Predictions of a model fitted to DFT:

formula	space group	system	method	remark	result
ordered AgInSe1.5S0.5	C2	(100) surface	ML-r2SCAN meta-GGA	-	surface energy σ 0.4 J m-2
wolframite-type InTaO4(010) with an In(101) overlayer	-	-	ML-r²SCAN+rVV10 with HSE06 band edges	-	n-type Schottky barrier 1.7 eV
Hf3Zr2N3	P-43m	-	ML-r2SCAN meta-GGA	-	predicted Eg 0.0 eV
InAs0.625P0.375/Hg0.3125Cd0.6875Se on InAs(001)	-	-	ML-HSE06 + spin-orbit coupling	this method failed a lab check	valence-band offset (InAs0.625P0.375 minus Hg0.3125Cd0.6875Se) 0.4 eV
NaHf4TiHN4	P4/mmm	-	ML-HSE06 hybrid DFT	-	E_form -1.3 eV per atom
MoBSe3	P-3m1	-	ML-r2SCAN meta-GGA	-	r2SCAN electronic dielectric constant 11
Pm-3m TlCl(110) on P63/mmc CuAlO2(10-10)	-	-	ML-r²SCAN+rVV10 with HSE06 band edges	-	valence-band offset (TlCl minus CuAlO2) -0.6 eV
glassy B/Ti-doped ZrO2 (11 cation % B and 11 cation % Ti)	-	-	ML-r²SCAN+rVV10	a learned potential made the glass	modulus of elasticity in tension 132 GPa
ScHf2C3	P6/mmm	-	ML-r2SCAN meta-GGA	-	incompressibility 215 GPa
Zn2(BO3)I	R-3c	-	ML-r2SCAN meta-GGA	-	hole effective mass mh* 2.2 m₀
RbAl(SeO4)2	Pbca	-	ML-HSE06 hybrid DFT	-	high-frequency dielectric constant 2.5
Zn2InVO6	C2/c	-	ML-r2SCAN meta-GGA	without LO-TO splitting	highest Γ-point phonon frequency 844 cm-1
Ru2B3 contact on Si(110)	-	-	ML-r²SCAN with HSE06 band edges	this method failed a lab check	n-type Schottky barrier 0.5 eV
SrSmCuS3	Pnma	evaluated at temperature T = 300 K	ML-r2SCAN meta-GGA	-	κL (isotopically pure) 2.1 W/m-K
KAsO4	I41/amd	O vacancy	ML-r²SCAN with HSE06 band edges	further charges may be stable	charge-state transition level (+/0) referenced to the VBM 1.1 eV
Ca4TiAl2Tl2Br2O11	P4/nmm	-	ML-r²SCAN+rVV10	-	me* 0.5 m₀
Hf2Ti20Si3N10	P2_1	-	an ML model of the bands' velocities (r²SCAN, with PBEsol's spin-orbit correction)	-	plasma energy ħω_p (r2SCAN) 2.0 eV
Pt3Zn4	R-3m	-	ML-r2SCAN meta-GGA	-	ωp 6.4 eV
Y2Hf12Co3Au3N2	Cm	-	ML-DFT (PBEsol)	-	incompressibility 142 GPa
HfSi on InAs(001)	-	-	ML-r2SCAN meta-GGA	-	interface energy E_int 0.8 J m-2
Ba3Mn2Si2	Immm	(114) surface	ML-r2SCAN meta-GGA	-	WF 2.3 eV
Pnnm OsAs2(010) on Fm-3m KCl(100)	-	-	ML-r²SCAN+rVV10	this method failed a lab check	interface separation energy 0.2 J m-2
Cr4GeTe4	P4_1	-	ML-r²SCAN+rVV10	-	shear modulus 23 GPa
melt-quenched amorphous tungsten-tin (85 at.% W and 15 at.% Sn)	-	-	ML-r2SCAN meta-GGA	a learned potential made the glass	formation energy 0.5 eV per atom
CaThV2O8	I-4m2	-	ML-r²SCAN0	without LO-TO splitting	highest Γ-point phonon frequency 947 cm-1
AlxGa1−xSb (x = 0.125)–AlAs1−xSbx (x = 0.0625) heterointerface on In0.55Ga0.45As(001)	-	-	ML-HSE06 + spin-orbit coupling	this method failed a lab check	valence-band offset (Al0.125Ga0.875Sb minus AlAs0.9375Sb0.0625) 1.1 eV
TaRh3 contact on InGaP2(001)	-	-	ML-r²SCAN with HSE06 band edges	this method failed a lab check	n-type Schottky barrier 0.8 eV
Pr4UIn28Rh10	C2/m	-	ML-r2SCAN meta-GGA	-	ωp 2.4 eV
Cs3ITe3	C2/m	(11-1) surface	ML-r2SCAN meta-GGA	-	surface energy σ 0.1 J m-2
bilayer Nb2Te6I	-	-	ML-r²SCAN+rVV10	this method failed a lab check	separation work 0.31 J m-2
Ca2ZnSnO5	Cmc2_1	-	ML-HSE06 hybrid DFT	-	predicted Eg 3.7 eV
amorphous Ga14Se86	-	-	ML-r²SCAN+rVV10	a learned potential made the glass	formation energy -0.1 eV per atom